Learned estimates of DFT results for materials that may not exist (not first-principles results)

| Compound | Symmetry | System | Method | Remark | Result |
|---|---|---|---|---|---|
| ordered BeSnAs1.5P0.5 | C2, monoclinic | Be on the Sn site (Be_Sn), in the growth that favours it most | ML-r2SCAN+rVV10 with HSE06 band edges | further charges may be stable | energy of defect formation with the Fermi level at the gap centre 0.64 eV |
| a-FeAlCoZr (atomic ratio Fe:Al:Co:Zr = 42:27:23:8) | - | - | ML-r2SCAN meta-GGA | a learned potential made the glass | mass density 6.51 g cm⁻³ |
| ScPS | Pnma, orthorhombic | - | ML-r2SCAN meta-GGA | - | intrinsic resistivity at 300 K 61 μΩ-cm |
| NaGd(SO4)2 | P21/m, monoclinic | (10-1) facet, from the bulk band edges | ML-r2SCAN meta-GGA | - | valence band maximum below the vacuum level 7.98 eV |
| AgReO4 | I41/a | - | ML-r2SCAN meta-GGA | - | average linear thermal expansivity at T = 300 K 15.6 ppm/°C |
| CaNiGa | P63/mmc, hexagonal | (0001) facet | ML-r2SCAN meta-GGA | - | surface energy γ 0.89 J m⁻² |
| AgCu2AsS4 | I-42m | interstitial H | an ML model of the study of a defect (r2SCAN, against HSE06's band edges) | further charges may be stable | defect formation energy (DFE) with E_F at the center of the band gap, under defect-favoring growth conditions 1.48 eV |
| glassy Zn44.7Mg3.5Al1.5O50.4 | - | - | ML-r2SCAN+rVV10 | a learned potential made the glass | E-modulus 90 GPa |
| film of tetragonal CoPt(100) on monoclinic InGa3N4(010) [wurtzite (11-20)] | - | - | ML-r2SCAN+rVV10 with HSE06 band edges | this method failed a lab check | Schottky barrier Φ_n 0.57 eV |
| YPaFe | Pnma, orthorhombic | (102) facet | ML-r2SCAN meta-GGA | - | surface energy γ 1.34 J m⁻² |
| NiAl(110)/orthorhombic perovskite-type NaTaO3(010) stack | - | - | ML-r2SCAN+rVV10 with HSE06 band edges | - | Schottky barrier Φ_n 0.25 eV |
| MgGeN2 | I-42d, tetragonal | - | ML-r2SCAN meta-GGA | - | static k value 8.7 |
| a-Pr2O3/1L MoSe2 interface | - | - | ML-r2SCAN with hybrid band edges | a learned potential made the glass; this method failed a lab check; 4f levels left out | electron injection barrier 3.12 eV |
| orthorhombic Cu3PSe4(010) deposited on hexagonal CaIn2P2(0001) | - | - | ML-r2SCAN+rVV10 | this method failed a lab check | ideal work of separation 1.19 J m⁻² |
| glassy Si21.9Ta7.9Sr3.3O66.9 | - | - | ML-r2SCAN meta-GGA | a learned potential made the glass | form. energy -2.98 eV/atom |
| YTe | P63/mmc, hexagonal | - | ML-r2SCAN meta-GGA | - | average linear thermal expansivity at T = 300 K 12.3 ppm/°C |
| Ag2BiGeO5 | P21/c, monoclinic | - | ML-HSE06+D3 | - | ΔE_f -0.90 eV/atom |
| film of cubic Nb3Au(100) on tetragonal SrHBr(001) | - | - | ML-r2SCAN+rVV10 with HSE06 band edges | this method failed a lab check | Schottky barrier Φ_n 1.26 eV |
| PtSb | P63/mmc | - | ML-r2SCAN meta-GGA | - | intrinsic resistivity at 300 K 17.1 μΩ-cm |
| amorphous Al2O3–ZrO2–Bi2O3 (41.8 mol% Al2O3, 50.7 mol% ZrO2, 7.5 mol% Bi2O3) | - | - | ML-r2SCAN meta-GGA | a learned potential made the glass | dielectric constant κ (static) 15.4 |
| Ge0.625Si0.375–In0.125Al0.25Ga0.625As heterointerface, pseudomorphic on Ge(001) | - | - | ML-HSE06 + SOC | this method failed a lab check | valence band offset ΔE_v (positive if lower in the second layer) 0.42 eV |
| YScO3–BaTi0.75Sn0.25O3 heterointerface, pseudomorphic on Sr0.5Pb0.5SnO3(001) | - | - | an ML model of a dielectric-dependent hybrid + SOC | this method failed a lab check | conduction band offset ΔE_c (positive if lower in the first layer) -2.96 eV |
| C6H12CuN2O8 | Fdd2, orthorhombic | - | ML-r2SCAN+rVV10 | - | ΔE_f -0.68 eV/atom |
| MgCa4S5 | R3m, rhombohedral | S self-interstitial (S_i) | ML-r2SCAN+rVV10 with HSE06 band edges | further charges may be stable | transition level ε(+/0) measured from the VBM 0.47 eV |
| ordered Ga0.75Al0.25As0.0625P0.9375 | Pmmm, orthorhombic | - | ML-DD-r2SCANH with spin-orbit coupling | - | predicted band gap E_g 2.09 eV |
| CaYPd6 | P-6m2, hexagonal | - | ML-r2SCAN meta-GGA | - | plasma frequency 3.85 eV |
| tetragonal TiAl(110) deposited on tetragonal Bi2MgO6(110) | - | - | ML-r2SCAN+rVV10 | this method failed a lab check | ideal work of separation 6.07 J m⁻² |
| Al3Ge | Pm-3m, cubic | - | ML-r2SCAN meta-GGA | - | bulk modulus K 77 GPa |
| RhSbP | P21/c, monoclinic | Si at the P position (Si_P) | ML-r2SCAN with HSE06 band edges | further charges may be stable | acceptor ionization energy (0/-) 0.00 eV |
| ZnCoF4 | I-42m, tetragonal | - | ML-r2SCAN+U | - | predicted band gap E_g 3.68 eV |
| Lu2BeHgSe3S2 | Cmmm, orthorhombic | - | ML-r2SCANh | - | optical permittivity ε_opt 6.39 |
| Ba5Sc2Hf2O11F2 | I4/mmm, tetragonal | Sc self-interstitial (Sc_i), in the growth that favours it most | ML-r2SCAN with HSE06 band edges | further charges may be stable | energy of defect formation with the Fermi level at the gap centre 0.23 eV |